Machine-learning estimates, not calculations

| Crystal | Theory | Remark | Result |
|---|---|---|---|
| R3̄m RbLaO₂(0001) covered by Fdd2 Ba₃P₄(010) | ML-predicted r²SCAN+rVV10 | - | ideal work of separation (W_sep) 0.3 J m-2 |
| Sb(0001)/rock salt-structured NbC(001) stack | ML-predicted r²SCAN+rVV10 | this method has passed no lab check, and failed one on pairs that react | separation work 0.7 J m-2 |
| P4/nmm LaOBr(001) covered by I4̄2d CdSiAs₂(110) | ML-predicted r²SCAN+rVV10 | - | ideal work of separation (W_sep) 0.2 J m-2 |
| I4̄2d CuInS₂(110) covered by P6₃/mmc MnAs(101̄0) | ML-predicted r²SCAN+rVV10 | this method failed a lab check: work of separation | ideal work of separation (W_sep) 1.2 J m-2 |
| Pnnm FeP₂(101) covered by P6₃/mmc Tl(101̄0) | ML-predicted r²SCAN+rVV10 | this method failed a lab check: work of separation | ideal work of separation (W_sep) 1.3 J m-2 |
| R3̄m AgScO₂(011̄2) covered by P4/nmm PaAs₂(001) | ML-predicted r²SCAN+rVV10 | this method failed a lab check: work of separation | ideal work of separation (W_sep) 1.5 J m-2 |
| Pnma PbBi₂S₄(001) covered by Fm3̄m NaBr(110) | ML-predicted r²SCAN+rVV10 | - | ideal work of separation (W_sep) 0.4 J m-2 |
| P6₃/mmc Ru(101̄1) covered by P6/mmm VB₂(101̄1) | ML-predicted r²SCAN+rVV10 | - | ideal work of separation (W_sep) 4.6 J m-2 |
| P6₃/mmc Os(0001) covered by Fm3̄m Cu(110) | ML-predicted r²SCAN+rVV10 | - | ideal work of separation (W_sep) 3.8 J m-2 |
| P6/mmm NbAu₂(101̄1) covered by Fm3̄m Pt(111) | ML-predicted r²SCAN+rVV10 | - | ideal work of separation (W_sep) 4 J m-2 |
| P42/mnm RuO2(101) on P63/m PrBr3(10-10) | ML-predicted r²SCAN+rVV10 | this method failed a lab check: work of separation | ideal work of separation (W_sep) 0.7 J m-2 |
| Pnma LaAsTe(101) covered by Pm3̄m RuAl(100) | ML-predicted r²SCAN+rVV10 | this method failed a lab check: work of separation | ideal work of separation (W_sep) 3.1 J m-2 |
| Al(001)/rhombohedral perovskite-structured LaAlO₃(101̄0) stack | ML-predicted r²SCAN+rVV10 | this method failed a lab check: a work of adhesion's change between two substrates | separation work 1 J m-2 |
| Fm3̄m NaF(100) covered by R3̄m Sb(0001) | ML-predicted r²SCAN+rVV10 | this method failed a lab check: work of separation | ideal work of separation (W_sep) 0.2 J m-2 |
| Pm3̄m LaPb₃(110) covered by Pm3̄m BaNbO₃(100) | ML-predicted r²SCAN+rVV10 | - | ideal work of separation (W_sep) 1.5 J m-2 |
| R3̄m TlSbTe₂(101̄4) covered by Fd3̄m C(100) | ML-predicted r²SCAN+rVV10 | - | ideal work of separation (W_sep) 1.9 J m-2 |
| Fm3̄m LaH₂(110) covered by Pnma SrRuO₃(010) | ML-predicted r²SCAN+rVV10 | - | ideal work of separation (W_sep) 3.8 J m-2 |
| Pm3̄m SrMg(110) covered by Fm3̄m LaTe(100) | ML-predicted r²SCAN+rVV10 | - | ideal work of separation (W_sep) 0.8 J m-2 |
| P3̄m1 SrMg₂Sb₂(101̄1) covered by Pnma Ca₂Si(100) | ML-predicted r²SCAN+rVV10 | - | ideal work of separation (W_sep) 1 J m-2 |
| Tl(0001)/BaO-terminated cubic perovskite-structured BaTiO₃(001) stack | ML-predicted r²SCAN+rVV10 | this method failed a lab check: a work of adhesion's change between two substrates | separation work 0.4 J m-2 |
| R3̄m UO₂F₂(0001) covered by Pnma PtSi(101) | ML-predicted r²SCAN+rVV10 | this method failed a lab check: work of separation | ideal work of separation (W_sep) 0.5 J m-2 |
| Fm-3m NbN(100) on P6/mmm ZrB2(10-11) | ML-predicted r²SCAN+rVV10 | - | ideal work of separation (W_sep) 2.6 J m-2 |
| P4/mmm CuAu(101) covered by Fm3̄m Ni(110) | ML-predicted r²SCAN+rVV10 | - | ideal work of separation (W_sep) 3.4 J m-2 |
| F-43m CdS(110) on R-3m BaTiF6(01-12) | ML-predicted r²SCAN+rVV10 | - | ideal work of separation (W_sep) 0.4 J m-2 |